Estimates, from a fitted model

Columns: ML-estimated band-gap energy [eV]; ML-estimated enthalpy of formation [eV/atom]
Ca3P0.98Ta0.02N is 1.55, -1.22
Na6Eu2ZnS3O16 is 3.19, -2.30
In0.9Ga0.1Sb is 0.24, -0.15
EuAl1.2Ga0.8S4 is 2.70, -1.62
Cs3Sb0.3Bi1.7Cl9 is 2.99, -1.62
TlSn0.6Pb0.4I3 is 1.81, -0.60
Y1.5Tm0.5Na0.3O2.92 is 5.72, -3.71
InP0.63Sb0.37 is 0.67, -0.26
KPPtSe4 is 1.66, -0.58
Lu3TaO7 is 4.40, -3.67
SrFeGeO5 is 2.13, -2.25
LiAgIn2SiO6 is 3.34, -2.04
RbLiO6N2 is 4.22, -1.02
Tl4Pb0.95Hg0.05I6 (Pbam) is 2.34, -0.63
CaIr0.4Rh0.6O3 is 0.30, -1.98
TmP3O9 is 7.82, -2.84
Mg0.57Ca0.43S is 4.60, -2.05
NiBi2Br6 is 1.78, -0.65
Li2B0.1C0.9S3 is 3.69, -0.77
Sm0.03Sc0.97CuCa0.05O2 is 3.94, -2.67
Ti0.1Ce0.9RuO4 is 0.76, -2.39
NiS1.43Se0.57 is 0.31, -0.40
Ce2MoO5 is 1.25, -3.21
Cu2Zn0.8Cd0.2SnS4 is 1.47, -0.58